According to ML-r2SCAN+U, ZnNi$_{3}$O$_{4}$ (I$\bar{4}$2d) has an energy of formation of -1.26 eV per atom.
According to ML-r²SCAN, BaTm$_{2}$MnO$_{5}$ (R$\bar{3}$) (remark: without LO-TO splitting) has a top optical phonon of 613 cm⁻¹.
At the ML-r2SCAN with HSE06's shift level, amorphous Co84P16 oxide (remark: a learned potential made the glass; this method failed a lab check) shows an estimated Tauc gap of 3.83 eV.
According to ML-r2SCAN+rVV10, Zn$_{3}$NCl$_{2}$F (Pm) has a mean electron mass of 0.34 electron masses.
At the ML-r²SCAN level, the (101) surface of Cs12MnIr3F28 (Immm) (from the bulk band edges) shows an ionization potential of 4.58 eV.
According to ML-r2SCAN+rVV10, the (120) OBrCl surface (Cmcm) has an ionization potential of 6.51 eV.
According to ML-r2SCAN with HSE06 band edges, the RuAl/AlN(0001) interface (remark: this method failed a lab check) has an electron barrier of 2.88 eV.
According to ML-HSE06, Sr$_{3}$Zr$_{4}$Sn$_{3}$Se$_{14}$ (Cm) has an estimated band gap of 1.09 eV.
At the ML-r²SCAN level, a neutral missing Zn atom (V$_{Zn}$) in Ta$_{5}$PtZn$_{2}$ (P$\bar{4}$m2) (Zn-rich conditions) shows a defect formation energy of 2.44 eV.
At the ML-r2SCAN+rVV10 with HSE06 band edges level, a Cu$_{3}$Au(111) contact to SnS monolayer (remark: this method failed a lab check) shows an electron barrier of 1.00 eV.
At the ML-r2SCAN+rVV10 level, amorphous As3In66Te26Se5 (remark: a learned potential made the glass) shows a density of 6.18 g/cm³.
At the ML-r2SCAN+rVV10 level, SrBiAgTe$_{2}$Se (Cmcm) (T = 300 K) shows an isotopically pure lattice thermal conductivity of 0.82 W/(m K).
According to ML-r²SCAN, La$_{9}$Th$_{3}$TaH$_{25}$ (Cmme) has an estimated band gap of 0.00 eV.
According to ML-r²SCAN, amorphous Fe59Ni27W14 (remark: a learned potential made the glass) has a density of 10.20 g/cm³.
According to ML-r²SCAN, Sm$_{3}$Ti$_{10}$Co$_{2}$Ge$_{5}$ (P3m1) has a plasma frequency of 1.63 eV.
At the ML-r2SCAN+rVV10 level, a-Se$_{0.92}$Ge$_{0.06}$Sb$_{0.02}$ (remark: a learned potential made the glass) shows a density of 4.24 g/cm³.
At the ML-r2SCAN+U level, NiH2P2O7 (C2/c) shows a hole mass of 8.2 m_e.
At the ML-r2SCAN+rVV10 level, Al$_{2}$O$_{3}$(100) [C2/m] deposited on ZnAl$_{2}$O$_{4}$(100) [Fd$\bar{3}$m] (remark: this method failed a lab check) shows a work of separation of 1.32 J/m².
At the ML-r²SCAN level, Li$_{3}$Ti$_{18}$In$_{15}$Ge$_{2}$Ru (Pmm2) shows an energy of formation of -0.31 eV per atom.
According to ML-r²SCAN, AlCoB$_{2}$W$_{4}$ (Immm) has an estimated band gap of 0.00 eV.
At the ML-r²SCAN level, YV$_{6}$BN$_{12}$ (Pnc2) shows an energy of formation of -0.97 eV per atom.
According to ML-HSE06 with spin–orbit coupling, the junction between In$_{0.5}$Ga$_{0.5}$As$_{0.3125}$P$_{0.6875}$ and GaSb$_{0.875}$As$_{0.125}$, coherently strained to (001)-oriented GaAs (remark: this method failed a lab check) has a hole barrier from the first layer into the second of -1.24 eV.
At the ML-r2SCAN+rVV10 with HSE06 band edges level, Ti$_{2}$InN(0001) [P6$_{3}$/mmc] on an InSe(0001) [P6$_{3}$/mmc] substrate (remark: this method failed a lab check) shows an electron barrier of 0.68 eV.
At the ML-r²SCAN level, In in dilute solid solution in wolfram (Im$\bar{3}$m) shows a heat of solution from its element of 1.98 eV.
According to ML-r2SCAN+rVV10, BaF$_{2}$(110) [Fm$\bar{3}$m] deposited on LaScO$_{3}$(001) [Pnma] (remark: this method failed a lab check) has a work of separation of 0.89 J/m².
At the ML-r2SCAN+rVV10 with HSE06 band edges level, Os(0001) bonded to BeO(10$\bar{1}$0) shows an electron barrier of 5.64 eV.
According to ML-r2SCAN+rVV10, amorphous silicon-nitrogen (56 at.% Si and 44 at.% N, 2.482 g/cm3) (remark: a learned potential made the glass) has a formation energy of -0.68 eV/atom.
At the ML-r2SCAN+rVV10 level, the (310) KHgInS$_{3}$ surface (C2/c) (from the bulk band edges) shows an ionization potential of 5.76 eV.
At the ML-r2SCAN+rVV10 level, the (001) Rb$_{2}$Pb$_{2}$Te$_{3}$ surface (Pnma) shows an ionization potential of 4.01 eV.
According to ML-r²SCAN, Ga6Co17Ni3Ir2 (I4/mmm) has an estimated band gap of 0.00 eV.
At the ML-r2SCAN+rVV10 level, Si$_{6}$H$_{13}$C$_{2}$NClO$_{8}$ (I$\bar{4}$m2) shows a hole mass of 7.4 m_e.
According to ML-r²SCAN, Rb$_{2}$CeW$_{3}$O$_{12}$ (R$\bar{3}$m) has a hole mass of 2.33 m_e.